Values estimated by a neural network for known or invented materials (not simulated directly)

Ge34Te28Se38 glass | ML-r²SCAN+rVV10 (remark: a learned potential made the glass) | density ρ: 4.76 g cm⁻³
38.2B2O3-24.4Al2O3-37.4ZnO glass (mol%) | ML-r²SCAN+rVV10 (remark: a learned potential made the glass) | density ρ: 3.08 g cm⁻³
39.8SnO2-36ZnO-13.7In2O3-10.6Al2O3 glass (mol%) | ML-r²SCAN+rVV10 (remark: a learned potential made the glass) | density ρ: 5.95 g cm⁻³
Ag3As47Se50 glass | ML-r²SCAN+rVV10 (remark: a learned potential made the glass) | density ρ: 4.65 g cm⁻³
49ZnO-38MgO-13GeO2 glass (mol%) | ML-r²SCAN+rVV10 (remark: a learned potential made the glass) | density ρ: 4.46 g cm⁻³
64SrO-12.4Y2O3-23.6GeO2 glass (mol%) | ML-r²SCAN+rVV10 (remark: a learned potential made the glass) | density ρ: 4.64 g cm⁻³
45.9In2O3·18Ga2O3·36.1ZnO glass | ML-r²SCAN+rVV10 (remark: a learned potential made the glass) | density ρ: 6.32 g cm⁻³
Ca47Nb22Pd16Mg15 glass | ML-r2SCAN (remark: a learned potential made the glass) | density ρ: 3.36 g cm⁻³